# Approximate values from a learned model

We ran ML-r2SCAN on a (011̄2)-oriented surface of trigonal Y₅P₆ in P3̄m1 and found that its WF is 4.15 eV.
We ran ML-r2SCAN on a (100)-oriented surface of tetragonal Zr₂Al₂In in P4/mbm and found that its WF is 4.00 eV.
When a (111)-oriented surface of cubic hafnium(III) nitride in Pm3̄m is calculated with ML-PBEsol, the WF is 3.77 eV.
We ran ML-r2SCAN+rVV10 on the (100) surface of Sc3TlN in Pm-3m and found that its WF is 3.27 eV.
When the (100) surface of Ba4ZnO in Cmcm is calculated with ML-r2SCAN, the WF is 2.27 eV.
We ran ML-r2SCAN on a (011)-oriented surface of orthorhombic Ti₆BaGa₅ in Immm and found that its WF is 3.14 eV.
We ran ML-r2SCAN on a (010)-oriented surface of orthorhombic LiAu₃Al in Cmcm and found that its WF is 4.44 eV.
When a (0001)-oriented surface of hexagonal Ru₅Pt₃ in P6₃/mcm is calculated with ML-r2SCAN, the WF is 5.19 eV.
We ran ML-r2SCAN on a (010)-oriented surface of orthorhombic BaAu₄Si in Cmcm and found that its WF is 4.01 eV.
When the (001) surface of PdGa in Pnma is calculated with ML-PBEsol, the WF is 4.35 eV.
We ran ML-r2SCAN on the (100) surface of NbN in Fm-3m and found that its WF is 3.06 eV.
When the (112) surface of MgFe2Ga2 in P4/nmm is calculated with ML-r2SCAN, the WF is 4.26 eV.
When a (201)-oriented surface of tetragonal SmPd₂Bi₂ in P4/nmm is calculated with ML-r2SCAN, the WF is 3.95 eV.
When a (100)-oriented surface of triclinic La₇Sc₈Si₂Ge₇ in P1 is calculated with ML-r2SCAN, the WF is 2.98 eV.
We ran ML-PBEsol on a (110)-oriented surface of tetragonal Sc₄ZnB in P4/mcc and found that its WF is 3.15 eV.
When a (110)-oriented surface of monoclinic AsTe₂ in C2/c is calculated with ML-r2SCAN+rVV10, the WF is 4.80 eV.